Predictions of a model fitted to DFT for known or invented materials (not simulated directly)

Mg2O6SrTe [R3] by ML-r2SCAN shifted to the HSE06 gap → refractive index in the long-wavelength limit 1.8
Ba2Ir3RhSi4 [P-4m2] by ML-r²SCAN → real part of the relative permittivity at 633 nm -2
Cu5Mn [C2/m] by ML-r²SCAN → density of electronic states at εF 0.34 per eV per atom
BaO3Tc [Pnma] by ML-r2SCAN and HSE06 → αel 10 Å³ per formula unit